Throughout this document, values are a machine-learned model's estimates of what the named functional would produce, not calculations or measurements. Some random noise has been added.

Going by ML-hybrid DFT (HSE06), the binding energy of the complex (isolated defects minus complex) for neutral defects for the Br-Zr pair (Br_Si–Zr_Si) in zinc-blende Si0.5Ge0.5 (F-43m, compositionally ordered alloy) should be 0.8 eV.
For the complex formed by an interstitial Cu atom and vanadium on a lattice site in diamond cubic silicon (Fd$\bar{3}$m), ML-hybrid DFT (HSE06) gives the E$_{bind}$ for neutral defects (positive if bound) as about 0.8 eV.
As for the Te-Hf pair (Te_Ge–Hf_Ge) in diamond-cubic Ge, the binding energy (positive if they attract) (between neutral defects) with ML-hybrid DFT (HSE06) comes out at 1.2 eV.
ML-hybrid DFT (HSE06) puts the E$_{bind}$ (energy released on pairing) for neutral defects for Fe on Si's site next to Sc on Si's site in diamond cubic Si (Fd-3m) at 1.8 eV.
As for the complex formed when the Pt_i defect joins the dopant-decorated vacancy Se4V in diamond-cubic Ge (Fd-3m, No. 227), the attachment energy (one extra neutral interstitial joining a neutral cluster, positive if bound) with ML-hybrid DFT (HSE06) comes out at about 1.4 eV.
With ML-hybrid DFT (HSE06), the sequential binding energy (energy with which the preformed neutral cluster holds one further neutral interstitial) for the defect in diamond-cubic Ge (Fd-3m) made by adding a single H interstitial to a cluster of three Mg substituted next to a vacancy is about 2.3 eV.
For the Eb for neutral defects (isolated defects minus complex) of Mg on Ge's site next to Se on Ge's site in zinc-blende SiGe (F-43m, an ordered alloy), ML-hybrid DFT (HSE06) yields 1.94 eV.
What does ML-hybrid DFT (HSE06) give for the Eb for neutral pair from neutral constituents (energy released on pairing) of the O-Cr pair (O_Ge–Crᵢ) in zinc-blende Si₀.₅Ge₀.₅ (an ordered alloy)? about 2.2 eV.
Using ML-hybrid DFT (HSE06), we find that the E_bind for neutral defects (energy released on pairing) for a Zn_Ge-Liᵢ pair in diamond-cubic germanium is 1.6 eV.
This section concerns a pair made of a substitutional Fe impurity at the Ge site and a substitutional Cd impurity at the Si site in zinc-blende Si0.5Ge0.5 (atomically ordered alloy), whose binding energy (positive if they attract) (between neutral defects) in ML-hybrid DFT (HSE06) is about 0.32 eV.
ML-hybrid DFT (HSE06) puts the complex binding energy for neutral pair from neutral constituents (energy released on pairing) for the Cl_Ge–As_Ge complex in Ge at 1.01 eV.
ML-hybrid DFT (HSE06) | a vacancy decorated with two Mg and one Be on adjacent substitutional sites in diamond-cubic Ge | vacancy-dopant cluster binding energy (amount by which the neutral cluster lies below all its isolated neutral parts) | 3.2 eV
Within ML-hybrid DFT (HSE06), the association energy (neutral pair from neutral constituents, energy released on pairing) for the complex formed by a Pt-for-Si substitution and a Sb-for-Si substitution in zinc-blende SiGe (F-43m, an ordered alloy) comes to 1.1 eV.
ML-hybrid DFT (HSE06) predicts the total neutral-cluster binding energy for a dopant-vacancy complex of composition Zn2BV in diamond cubic Si (Fd-3m) to be 3.90 eV.
Result for diamond-cubic Ge (Fd-3m) containing a single Zr interstitial attached to the vacancy-dopant cluster Bi2V (remark: all defects neutral), ML-hybrid DFT (HSE06) level, stepwise interstitial binding energy: 1.96 eV.
System: Pd$_\text{Ge}$-Sc$_\text{Ge}$ in zinc-blende Si$_{0.5}$Ge$_{0.5}$ (F$\bar{4}$3m, cubic, chemically ordered alloy); functional: ML-hybrid DFT (HSE06); binding energy (positive if they attract) (between neutral defects): 0.7 eV.
The ML-hybrid DFT (HSE06) result for the binding energy (positive if they attract) (between neutral defects) of an In–Sc defect pair (In_Ge–Sc_i) in zincblende SiGe (atomically ordered alloy) is 2.1 eV.
For the overall binding energy of a single B2Sb2V defect in diamond cubic silicon (remark: all defects neutral), ML-hybrid DFT (HSE06) yields 4.4 eV.
